Within ML-r2SCAN with hybrid band edges, the AlGaAs2/a-Sc0.7Y0.3O0.91N0.39 interface (remark: a learned potential made the glass; this method failed a lab check) is found to have a conduction band offset (Sc0.7Y0.3O0.91N0.39 relative to AlGaAs2) of 0.88 eV. N vacancy migration in C8H16N6S2 in C2/c, monoclinic (ion charge: 1, path: the easiest) was studied in ML-r2SCAN+rVV10 on a learned potential's paths, where its E_mig equals 1.02 eV. amorphous As24Ga15S61 was studied in ML-r2SCAN+rVV10 (remark: a learned potential made the glass), where its gravimetric density equals 3.17 g/cc. Within ML-r²SCAN, Al0.58Ta0.37Si0.05O1.895 glass (remark: a learned potential made the glass) is found to have an energy of formation of -3.04 eV/atom.